Estimated by a model fitted to DFT

orthorhombic InI(010) covered by monoclinic TaSb2(10-1) by ML-r2SCAN+rVV10 (remark: this method failed a lab check: work of separation) => work of separation 0.46 J/m²
cubic TiIr3(100) covered by monoclinic HfTe3(001) by ML-r2SCAN+rVV10 => work of separation 2.35 J/m²
tetragonal Mo3B2(201) covered by B27-TiB(001) by ML-r2SCAN+rVV10 => work of separation 5.02 J/m²
Cc Ga2Se3(010) on Cmcm AgCuS(110) by ML-r2SCAN+rVV10 => work of separation 0.55 J/m²
interface between Tl(0001) and rhenium diboride-structured ReB2(11−20) by ML-r2SCAN+rVV10 (remark: this method has passed no lab check, and failed one on pairs that react) => work of separation 1.99 J/m²
rock-salt TbN(100) covered by cubic K2SnCl6(100) by ML-r2SCAN+rVV10 => work of separation 0.65 J/m²
Fddd Sc2S3(001) on Pm-3m K3OI(110) by ML-r2SCAN+rVV10 => work of separation 1.08 J/m²
orthorhombic CaH2(100) covered by hexagonal Pd2Si(10-10) by ML-r2SCAN+rVV10 (remark: this method failed a lab check: work of separation) => work of separation 1.94 J/m²
cubic Cs2GeF6(111) covered by orthorhombic Cu3Ge(100) by ML-r2SCAN+rVV10 (remark: this method failed a lab check: work of separation) => work of separation 0.25 J/m²
CsCl-type TbZn(100) covered by CsCl-type NdCd(100) by ML-r2SCAN+rVV10 => work of separation 2.56 J/m²
AlB2-type YSi2(10-11) covered by tetragonal Mo2B(101) by ML-r2SCAN+rVV10 => work of separation 3.73 J/m²
SnSe(010) [Cmcm] covered by hexagonal Mg(0001) by ML-r2SCAN+rVV10 (remark: this method failed a lab check: work of separation) => work of separation 0.57 J/m²
tetragonal YSi2(101) covered by D0a TaNi3(001) by ML-r2SCAN+rVV10 => work of separation 3.62 J/m²
cubic SrF2(111) covered by hexagonal PdTe(10-11) by ML-r2SCAN+rVV10 (remark: this method failed a lab check: work of separation) => work of separation 0.28 J/m²
monoclinic BaBiO3(001) covered by cubic ZrO2(111) by ML-r2SCAN+rVV10 => work of separation 0.81 J/m²
tetragonal Ba3SiO5(001) covered by rhombohedral NdAlO3(11-20) by ML-r2SCAN+rVV10 => work of separation 1.14 J/m²